Within ML-r²SCAN+U+rVV10, Ni2BaO3 (Pmmn, No. 59) (remark: without LO-TO splitting) is found to have a top zone-centre optical mode of 613 cm-1.

VRh7 (P-43m, No. 215) was studied in ML-r²SCAN (remark: without LO-TO splitting), where its top zone-centre optical mode equals 254 cm-1.

Within ML-r²SCAN, Mn2Fe3Ga (P-3m1, No. 164) (remark: without LO-TO splitting) is found to have a top zone-centre optical mode of 280 cm-1.

Ca3Zr2O7 (Pnma, No. 62) was studied in ML-r²SCAN (remark: without LO-TO splitting), where its top zone-centre optical mode equals 769 cm-1.

Within ML-r²SCAN+U, Y6Mn3Fe2CoF32 (Cmmm, No. 65) (remark: without LO-TO splitting) is found to have a top zone-centre optical mode of 592 cm-1.

C18H30N4S2 (P-1) was studied in ML-r²SCAN (remark: without LO-TO splitting), where its top zone-centre optical mode equals 3227 cm-1.

Within ML-r²SCAN+U, LiCrF6 (R-3, No. 148) (remark: without LO-TO splitting) is found to have a top zone-centre optical mode of 690 cm-1.

Within ML-r²SCAN, Li2HgGeO4 (I-42m, No. 121) (remark: without LO-TO splitting) is found to have a top zone-centre optical mode of 716 cm-1.

Within ML-r²SCAN+rVV10, KDyZnSe3 (P1, No. 1) (remark: without LO-TO splitting) is found to have a top zone-centre optical mode of 231 cm-1.

La4Cd2S9 (P-3c1, No. 165) was studied in ML-r²SCAN+U (remark: without LO-TO splitting), where its top zone-centre optical mode equals 341 cm-1.

WGe (P213, No. 198) was studied in ML-r²SCAN (remark: without LO-TO splitting), where its top zone-centre optical mode equals 281 cm-1.

Within ML-r²SCAN+rVV10, Sr3Al2N4 (Pnna) (remark: without LO-TO splitting) is found to have a top zone-centre optical mode of 757 cm-1.